Estimates for ideal, clean interfaces

Immm V3B4(112)/C2/m In2Ge2O7(111) by estimated r2SCAN+rVV10 (remark: this method failed a lab check: work of separation) => work of separation W_sep 2.2 J/m^2
Fm-3m InTe(100)/Fm-3m Rb2PtCl6(100) by estimated r2SCAN+rVV10 (remark: this method failed a lab check: work of separation) => work of separation W_sep 0.2 J/m^2
Pa-3 PdAs2(100)/P4/mmm CoPt(001) by estimated r2SCAN+rVV10 => work of separation W_sep 3 J/m^2
Pm-3m MgPd(100)/Pm-3m Mg3NF3(100) by estimated r2SCAN+rVV10 (remark: this method failed a lab check: work of separation) => work of separation W_sep 1.3 J/m^2
P63/mmc NiSb(10-11)/P4/mmm NbIr(100) by estimated r2SCAN+rVV10 => work of separation W_sep 3.5 J/m^2
P4/mmm FePt(001)/P-31m SrSb2O6(11-20) by estimated r2SCAN+rVV10 (remark: this method failed a lab check: work of separation) => work of separation W_sep 3 J/m^2
R-3m TlErS2(0001)/Cmc21 Cs2Se3(110) by estimated r2SCAN+rVV10 => work of separation W_sep 0.3 J/m^2
Pmn21 Cu3AsS4(010)/Pmn21 Cu2CdSiS4(010) by estimated r2SCAN+rVV10 => work of separation W_sep 0.8 J/m^2
I4/mcm Ta2Ni(101)/P63/mmc Ru(10-11) by estimated r2SCAN+rVV10 => work of separation W_sep 6 J/m^2
Pm-3m MgAu(100)/R-3m Bi(01-15) by estimated r2SCAN+rVV10 => work of separation W_sep 1.2 J/m^2
C2/m HgCdO2(11-1)/Fm-3m KBr(110) by estimated r2SCAN+rVV10 => work of separation W_sep 0.7 J/m^2
I4/mcm Pt3Ge(101)/I4/mmm In(001) by estimated r2SCAN+rVV10 => work of separation W_sep 2.3 J/m^2
Fm-3m Pt(111)/Pm-3m TbMg(111) by estimated r2SCAN+rVV10 => work of separation W_sep 4.3 J/m^2
Pca21 PtGeSe(010)/Fdd2 Ba3P4(110) by estimated r2SCAN+rVV10 => work of separation W_sep 1 J/m^2
I4/mcm Mo5Si3(100)/I4/mmm Ca4P2O(001) by estimated r2SCAN+rVV10 (remark: this method failed a lab check: work of separation) => work of separation W_sep 2.1 J/m^2
Pm-3m LaPd3(111)/Pm-3m SrTl(110) by estimated r2SCAN+rVV10 => work of separation W_sep 1.7 J/m^2
C2/m BiSe2(100)/P-4m2 AlInAs2(112) [zincblende (110)] by estimated r2SCAN+rVV10 => work of separation W_sep 0.9 J/m^2
Fm-3m Cu(110)/P4/nmm LaOCl(001) by estimated r2SCAN+rVV10 (remark: this method failed a lab check: work of separation) => work of separation W_sep 0.5 J/m^2
Fe(110)/Al-terminated Nb2AlC(0001) (211 MAX type) interface by estimated r2SCAN+rVV10 (remark: this method has passed no lab check, and failed one on pairs that react) => work of separation W_sep 3.8 J/m^2
4H SiC(11-20) on Pnma Cs2S(100) by estimated r2SCAN+rVV10 => work of separation W_sep 0.6 J/m^2
P-3m1 Ta2C(10-10)/Cmcm ScGe(001) by estimated r2SCAN+rVV10 => work of separation W_sep 3.5 J/m^2
Fm-3m Pt(110)/F-43m GaAs(111)A by estimated r2SCAN+rVV10 (remark: this method failed a lab check: work of separation) => work of separation W_sep 3.3 J/m^2
Pnma PtGe(101) on I222 Ag2BaSnS4(100) by estimated r2SCAN+rVV10 (remark: this method failed a lab check: work of separation) => work of separation W_sep 1 J/m^2
Fd-3m HfMo2(100) on Pm-3m TiIr3(110) by estimated r2SCAN+rVV10 => work of separation W_sep 6.1 J/m^2